At the ML-r²SCAN level, the (131) surface of Sc4SbTeBr4 in P2/m shows a work function of 3.6 eV. According to ML-r²SCAN, amorphous Se48Al47Mg5 oxide (remark: a learned potential made the glass) has a predicted gap with tail states of 3.4 eV. At the ML-r²SCAN+rVV10 level, amorphous SnGeSe (atomic ratio Sn:Ge:Se = 32:41:27) (remark: a learned potential made the glass) shows a formation energy of 0.0 eV/atom. According to ML-r²SCAN, Sr2Te5Cl2 (131) in No. 63 has a surface energy of 0.2 J/m². According to ML-r²SCAN+rVV10, CaCr4N4 (310) in No. 87 has a work function of 3.5 eV. At the ML-r²SCAN with hybrid band edges level, amorphous Al0.8Sc0.2O1.5/InAs (remark: a learned potential made the glass; this method failed a lab check) shows an electron barrier of 3.7 eV. According to ML-r²SCAN and r²SCAN+rVV10, Al2In6BSb9 in No. 119 has a static dielectric constant of 16. According to ML-r²SCAN on a learned potential's paths, vacancy-mediated O self-diffusion in Y3O3TeCl in No. 160 (ion charge: -2, path: the easiest) has a migration barrier of 1.1 eV. According to ML-HSE, Be2SeO (110) in No. 122 (from the bulk band edges) has an ionization energy of 6.6 eV. According to ML-HSE, a Sn(i) center in MgSnAs2 in No. 122 (remark: further charges may be stable) has a transition level above valence band (+1/0) of 1.1 eV. According to ML-DD-RSH-CAM, a W(V) center in Zn2VN3 in No. 36 (remark: further charges may be stable) has a transition level above valence band (+1/0) of 2.2 eV. At the ML-r²SCAN level, a neutral V(Ni) center in TmNiC2 in No. 38 (Ni-rich) shows a formation energy of 1.8 eV. According to ML-r²SCAN+rVV10, a-Hf–In–Ti–O (20.3 at.% Hf, 13.5 at.% In, 1.8 at.% Ti and 64.4 at.% O) (remark: a learned potential made the glass) has a density of 8.3 g/cm³. At the ML-r²SCAN level, Sc3Ti4Ga6Fe3Ni8 in C2 shows a plasma frequency of 1.6 eV. According to an ML model of a dielectric-dependent hybrid + SOC, the interface of KTaO3 with LaScO3, strained to Sr0.5Pb0.5SnO3 (001) (remark: this method failed a lab check) has a hole barrier from the first layer into the second of 0.1 eV. According to ML-r²SCAN, the a-SiO2/a-HfO2 heterostructure with a ternary oxide interlayer of 75 cation% Gd and 25 cation% Ce (remark: a learned potential made the glass; this method failed a lab check; the HfO2 is largely crystalline) has a threshold shift of -0.48 V. According to ML-r²SCAN, CaGa4O7 in No. 10 has an electronic permittivity by r2SCAN of 3.2. According to ML-r²SCAN, Y2CrO6 in No. 15 (remark: without LO-TO splitting) has a highest zone-center phonon of 945 cm⁻¹. At the ML-r²SCAN level, GaTi3Si3O12N in No. 146 (temperature: 300) shows a mean lattice thermal conductivity with one isotope of each element at 300 K by the Boltzmann equation in r2SCAN of 7 W/(m K). At the ML-r²SCAN+U level, MnGaCrO4 in No. 74 shows an electron effective mass of 0.4 electron masses. According to ML-HSE, an As(Cu) center in CuAsS2 in No. 148 (remark: further charges may be stable) has a transition level above valence band (+1/0) of 0.7 eV. At the ML model of the study of a defect (r²SCAN, against HSE06's band edges) level, a Sb(S) center in LaZnS3 in No. 12 (remark: further charges may be stable) shows a defect's formation energy in mid-gap, under the growth that favours it of 2.1 eV. According to ML-r²SCAN+rVV10, amorphous SnGeSbTe (atomic ratio Sn:Ge:Sb:Te = 14:47:4:35) (remark: a learned potential made the glass) has a density of 5.7 g/cm³. At the ML-r²SCAN+rVV10 level, amorphous Hf23.8Zr7.3Ta2O67 (remark: a learned potential made the glass) shows a Young's modulus of 146 GPa.